Machine-learning estimates, not calculations

ML-estimated HSE06 run on wurtzite zinc oxide in P6₃mc, defect pair of a beryllium-for-zinc substitution and a manganese-for-zinc substitution (Be_Zn–Mn_Zn) finished: complex binding energy for neutral pair from neutral constituents (energy cost of separating the pair) = 0.08 eV
ML-predicted HSE06 run on 4H-silicon carbide, defect pair of a germanium-for-silicon substitution and a zinc-for-carbon substitution (Ge_Si–Zn_C) finished: complex binding energy for neutral pair from neutral constituents (energy cost of separating the pair) = 0.19 eV
ML-predicted HSE06 run on α-alumina in R3̄c, defect pair of a fluorine-for-oxygen substitution and a lutetium-for-aluminum substitution (F_O–Lu_Al) finished: complex binding energy for F_O′ + Lu_Al× → (F_O–Lu_Al)′ (energy cost of separating the pair) = 1.29 eV
ML-HSE06 run on diamond cubic silicon, defect pair of a bismuth substitutional and interstitial vanadium finished: complex binding energy for neutral pair from neutral constituents (energy cost of separating the pair) = 0.55 eV
ML-estimated HSE06 run on HfO2 in Pca21, Mn on Hf's site next to Nb on Hf's site finished: complex binding energy for Mn_Hf× + Nb_Hf• → (Mn_Hf–Nb_Hf)• (energy cost of separating the pair) = 0.13 eV
estimated HSE06 run on alpha-quartz silica, defect pair of interstitial copper and interstitial fluorine (Cuᵢ–Fᵢ) finished: complex binding energy for Cuᵢ′ + Fᵢ′ → (Cuᵢ–Fᵢ)′′ (energy cost of separating the pair) = -0.33 eV
ML-estimated HSE06 run on wurtzite gallium nitride, defect pair of a germanium-for-gallium substitution and interstitial cobalt (Ge_Ga–Coᵢ) finished: complex binding energy for neutral pair from neutral constituents (energy cost of separating the pair) = -0.36 eV
surrogate HSE06 run on monoclinic gallium oxide, defect pair of a fluorine-for-oxygen substitution and a molybdenum-for-gallium substitution (F_O–Mo_Ga) finished: complex binding energy for F_O• + Mo_Ga• → (F_O–Mo_Ga)•• (energy cost of separating the pair) = -0.49 eV
ML-HSE06 run on monoclinic zirconia in P2₁/c, defect pair of a beryllium-for-zirconium substitution and a tin-for-zirconium substitution (Be_Zr–Sn_Zr) finished: complex binding energy for Fermi level at the host's own trapped hole's level (energy cost of separating the pair) = 0.32 eV
ML-predicted HSE06 run on α-SnO in P4/nmm, Al on Sn's site next to Ta on Sn's site finished: complex binding energy for neutral pair from neutral constituents (energy cost of separating the pair) = 0.59 eV
ML-estimated HSE06 run on w-aluminum nitride, defect pair of a chlorine-for-nitrogen substitution and a nitrogen vacancy defect (Cl_N–Vac_N) finished: complex binding energy for Cl_N•• + Vac_N••• → (Cl_N–Vac_N)••••• (energy cost of separating the pair) = -2.08 eV
ML-estimated HSE06 run on zinc-blende gallium phosphide, defect pair of a calcium-for-gallium substitution and a sulfur-for-phosphorus substitution (Ca_Ga–S_P) finished: complex binding energy for Fermi level in the middle of the gap (energy cost of separating the pair) = 0.77 eV
ML-HSE06 run on rutile GeO2 in P42/mnm, Li on Ge's site next to a vacancy of Ge finished: complex binding energy for neutral pair from neutral constituents (energy cost of separating the pair) = 1.97 eV
estimated HSE06 run on bixbyite In2O3 in Ia-3, Mo on In's site next to Si on In's site finished: complex binding energy for Mo_In•• + Si_In• → (Mo_In–Si_In)••• (energy cost of separating the pair) = -0.1 eV